Predictions of a model fitted to DFT for known or invented materials (not simulated directly).

We ran ML-DFT-r2SCAN on Ga₂Sc₂Zr (Cmcm) (remark: probably metallic, and in good metals electrons carry most of the heat) and found that its minimum lattice thermal conductivity is 0.87 W/(m K).
When MoNb₂₃Ta₁₀Ti₂ (P-3m1) is calculated with ML-DFT-r2SCAN (remark: probably metallic, and in good metals electrons carry most of the heat), the minimum lattice thermal conductivity is 0.683 W/(m K).
We ran ML-DFT-r2SCAN on Ho₂S₄Y (Cmcm) (remark: probably metallic, and in good metals electrons carry most of the heat) and found that its minimum lattice thermal conductivity is 0.721 W/(m K).
When La₂O₄Zn (C2/m) is calculated with ML-DFT-r2SCAN, the minimum lattice thermal conductivity is 0.90 W/(m K).
When FK₅O₁₆Si₄Tb₄ (I-4) is calculated with ML-DFT-r2SCAN, the minimum lattice thermal conductivity is 1.26 W/(m K).
We ran ML-DFT-r2SCAN on Ba₂MgRh₂ (R-3) (remark: probably metallic, and in good metals electrons carry most of the heat) and found that its minimum lattice thermal conductivity is 0.372 W/(m K).
We ran ML-DFT-r2SCAN on Au₆In₄La (P-6) (remark: probably metallic, and in good metals electrons carry most of the heat) and found that its minimum lattice thermal conductivity is 0.409 W/(m K).
We ran ML-DFT-r2SCAN on AuCaGaIn₂ (I4mm) (remark: probably metallic, and in good metals electrons carry most of the heat) and found that its minimum lattice thermal conductivity is 0.497 W/(m K).
We ran ML-DFT-r2SCAN on B₂MoOs (P-6m2) (remark: probably metallic, and in good metals electrons carry most of the heat) and found that its minimum lattice thermal conductivity is 1.73 W/(m K).
When LiCuO2 (C2/m) is calculated with ML-DFT-r2SCAN, the minimum lattice thermal conductivity is 1.51 W/(m K).
We ran ML-DFT-r2SCAN on Ge₈Ta₅Y₁₂ (P-6) (remark: probably metallic, and in good metals electrons carry most of the heat) and found that its minimum lattice thermal conductivity is 0.697 W/(m K).
When Ca₃HgSe₄ (P-4m2) is calculated with ML-r²SCAN+rVV10, the minimum lattice thermal conductivity is 0.364 W/(m K).